# Predictions of a model fitted to DFT

formula	space group	case	functional	E_f [eV]
Hf5GaSb2	I4/mcm	neutral Hf vacancy, Hf-rich	ML-DFT-LDA	1.79
Zn2Ca11O13	Immm	neutral O vacancy, O-rich	ML-r2SCAN+U	5.79